Estimates, from a fitted model

For each compound: ML-estimated total thermal conductivity [W/(cm K)]; ML-estimated Debye characteristic temperature [K]; ML-estimated formation enthalpy [eV/atom]; ML-estimated volume per atom [Å³]
Zr0.73Ti0.27CoSb: 0.118 390 -0.75 18.1
EuBa2Sb2: 0.0130 170 -1.28 41
YbFeNO: 0.070 360 -1.84 12.4
ZrS5 [Cmcm]: 0.0495 230 -0.94 22
Na0.11Cu0.44Ag0.4InTe2: 0.0118 170 -0.35 31
CeRu4N12: 0.132 510 0.01 10.7
Ag3NbS3.52Se0.48: 0.0064 180 -0.52 25
BaSi4O9: 0.0282 610 -3.21 12.5
RbAgI2: 0.00329 110 -1.01 39
K2Nd2As2S9: 0.0108 220 -1.23 26
Sc2Ag9AsS9: 0.00300 190 -0.60 20
Li3CeSb2: 0.0224 290 -0.93 23
KGaTe2 [I-42d]: 0.0142 160 -0.81 33
CuMn2Sn2: 0.110 270 -0.04 17.7
RbHo(WO4)2: 0.0258 310 -2.71 13.5
GeCO3: 0.078 270 -1.41 15.2
CsSiS3: 0.0103 160 -1.18 29
Yb2Zr2O7: 0.0251 510 -3.76 12.6
Ca4FeB3O10: 0.0335 520 -2.96 11.5
TbMgSbO: 0.0299 300 -2.07 21
AlTiTe3: 0.0103 190 -0.73 28
BiSb0.96Sc0.04Se3: 0.0055 170 -0.30 27
AlN5O14: 0.0222 300 -0.57 12.9
SiSb2Mo4: 0.135 350 -0.17 17.3
Tl0.9Cu0.1InTe2.04: 0.00404 140 -0.39 32
K8SbAuBr9: 0.00490 150 -1.61 36
Cs0.95Rb0.05Bi3S5: 0.0053 170 -0.55 29
Eu3Si2As4: 0.0229 250 -1.01 25
PFO: 0.0365 220 -2.19 17.1
Zr1.12Ir0.9604Pt0.0196Sb0.9: 0.080 290 -1.01 20
Cs2LiYI6 [P21/c]: 0.00428 120 -1.71 42
Na3SnP7: 0.0175 310 -0.35 23